# Learned estimates of DFT results for real and hypothetical materials

When Ga2 In6 Ni5 Si2 Zn5 [Pm] is calculated with ML-r2SCAN, the lightness in the CIE L*a*b* color space is 83.